At the ML-hybrid DFT (HSE06) level, the As vacancy (V_{As}) in ordered ZnSn₀.₅Ge₀.₅As₂ (No. 82) (remark: further charges may be stable) shows a (0/−) charge transition level above the VBM of 0.55 eV.

According to ML-DFT (r2SCAN), BiInSe₃ (No. 36) (remark: without LO-TO splitting) has an ω_max(Γ) of 206 cm⁻¹.

At the ML-DFT (r2SCAN) level, Li3InP2 (I-42d) shows a ΔEf of -0.68 eV atom⁻¹.

At the ML-DFT (r2SCAN) level, RhTe deposited on GaAs (110) shows an interface energy E_int of 0.45 J m-2.

According to ML-DFT (r2SCAN), Mg₃Ni₄Sn₄ (No. 71) has a ΔEf of -0.16 eV atom⁻¹.

At the ML-r²SCAN+rVV10 with HSE06 band edges level, the Ni (001)/fluorite-structured CaF₂ (111) interface shows a ΦBn of 3.67 eV.

According to an ML model of the study of a defect (r²SCAN, against HSE06's band edges), La in an interstitial position (Laᵢ) in ordered In₀.₅Al₀.₅N (No. 26) (remark: further charges may be stable) has a defect formation enthalpy at mid-gap EF under the growth conditions most favourable to the defect of 5.41 eV.

According to ML-r²SCAN+rVV10 with HSE06 band edges, Se vacancy in La2Se3 (Pnma) (remark: further charges may be stable) has a (0/−) charge transition level above the VBM of 1.65 eV.

At the ML-hybrid DFT (HSE06) level, AgPdO₃ (No. 65) shows an estimated VBM–CBM gap of 0.00 eV.

At the ML-r²SCAN+rVV10 level, CsNaCdSe₂ (No. 20) shows an effective mass of holes of 1.38 m0.

At the ML model of a dielectric-dependent hybrid+SOC level, NaSbO3/NaSbO3 on CaTiO3(001) (remark: this method failed a lab check) shows a hole barrier from the first layer into the second layer of 0.02 eV.

At the ML-DFT (r2SCAN) level, YCu₂O₄ (No. 15) (at 300 K) shows a lattice thermal conductivity without isotope scattering of 17.3 W/m·K.

At the ML model of the study of a defect (r²SCAN+rVV10, against HSE06's band edges, with one trapped carrier's self-interaction removed) level, Ge at the C position (Ge_{C}) in Tl₂CS₃ (No. 15) (remark: further charges may be stable) shows a defect formation enthalpy at mid-gap EF under the growth conditions most favourable to the defect of 0.62 eV.

According to ML-HSE06+SOC, the GaP₀.₃₇₅As₀.₆₂₅/Al₀.₈₁₂₅Ga₀.₁₈₇₅As₀.₂₅Sb₀.₇₅ interface on a (110) GaAs substrate (remark: this method failed a lab check) has a hole barrier from the first layer into the second layer of -0.74 eV.

According to ML-HSE06 with spin-orbit coupling where it matters, over all directions, AgZn₂GaTe₄ (No. 8) has an electron band mass of 0.123 m0.

At the ML-r²SCAN with hybrid band edges level, amorphous Al0.5Hf0.5O1.07N0.46 on GaAs (remark: a learned potential made the glass; this method failed a lab check) shows an electron barrier from the semiconductor into the insulator of 1.67 eV.